monoclinic Ni₂SiO₅ (#12); ML-r2SCAN; hole mass: 4 m_e
orthorhombic Ba₂FeTaO₆ (barium iron tantalate) (#71); ML-r2SCAN+U; hole mass: 1.3 m_e
monoclinic Co₂MnGa₂O₆ (#12); ML-r2SCAN+U; hole mass: 4 m_e
monoclinic K₃Sc₆FeAg₄Se₁₄ (#10); ML-r2SCAN; hole mass: 0.6 m_e